Approximate values: calculated results with some random noise added.

In the approximate r²SCAN description of vacancy-mediated Ni diffusion on the Au sublattice in fcc Au (remark: 2 of the search's elastic bands or relaxations gave no result, which could hide a lower path), the E_form(vacancy) is 0.35 eV.
The value we adopt for the approximate r²SCAN E_form(vacancy) of Cr migration by the vacancy mechanism in Ag (Fm-3m, fcc, on Ag's site, paired with a vacancy of Ag) is about 0.52 eV.
What does approximate r²SCAN give for the E_form(vacancy) of vacancy-mediated vanadium diffusion on the Au sublattice in fcc Au? about 0.16 eV.
For the E_form(vacancy) for vacancy-mediated Pt diffusion on the Cu sublattice in fcc Cu, the approximate r²SCAN value is about 1.5 eV.
[approximate r²SCAN] The E_form(vacancy) for vacancy-mediated Ti diffusion on the Ta sublattice in bcc Ta is about 2.86 eV.
Evaluating the E_form(vacancy) for vacancy-mediated Re diffusion on the Pt sublattice in fcc Pt with approximate r²SCAN gives about 0.55 eV.
We consider Cu migration by the vacancy mechanism in Ag (Fm-3m, fcc, on Ag's site, paired with a vacancy of Ag), for which the approximate r²SCAN E_form(vacancy) is about 1.32 eV.
Based on approximate r²SCAN, the E_form(vacancy) for Co migration by the vacancy mechanism in Ni (Fm-3m, fcc, on Ni's site, paired with a vacancy of Ni) is estimated at about 1.47 eV.
